Estimated by a model fitted to DFT

Compound & Space group & System & Theory & Migration barrier [eV] \\
\hline
cubic germanium & Fd3̄m & migration of the Br interstitial, diamond-cubic, charge state -1 & estimated r2SCAN meta-GGA & 1.18 \\
cubic boron nitride & F4̄3m & vacancy-mediated Li diffusion on the B sublattice, zinc-blende, charge state -5 & ML-estimated r2SCAN meta-GGA & 3.11 \\
cubic scandium oxide & Ia3̄ & migration of the Ba interstitial, bixbyite, charge state +2 & ML-estimated HSE06 hybrid DFT & 1.95 \\
cubic SiGe & F4̄3m & migration of the I interstitial, ordered zinc-blende, charge state +1 & surrogate HSE06 hybrid DFT & 1.89 \\
monoclinic alumina & C2/m & migration of the Te interstitial, θ-phase, charge state -2 & ML-predicted r2SCAN meta-GGA & 1.19 \\
cubic calcium fluoride & Fm3̄m & migration of the Ga interstitial, fluorite-type, charge state -1 & ML-predicted r2SCAN meta-GGA & 0.77 \\
cubic silicon & Fd3̄m & migration of the I interstitial, diamond-cubic, charge state +1 & ML-estimated r2SCAN meta-GGA & 1.79 \\
hexagonal beryllium oxide & P6₃mc & migration of the Ge interstitial, wurtzite, charge state +2 & surrogate r2SCAN meta-GGA & 1.3 \\
cubic indium oxide & Ia3̄ & migration of the C interstitial, bixbyite, charge state +2 & ML-estimated HSE06 hybrid DFT & 1.55 \\
cubic tantalum & Im3̄m & vacancy-mediated Mg diffusion on the Ta sublattice, bcc & estimated r2SCAN meta-GGA & 0.8 \\
cubic zinc sulfide & F4̄3m & migration of the Ge interstitial, zinc-blende, charge state 0 & surrogate r2SCAN meta-GGA & 0.71 \\
cubic zinc telluride & F4̄3m & migration of the P interstitial, zinc-blende, charge state +1 & ML-r2SCAN meta-GGA & 0.49 \\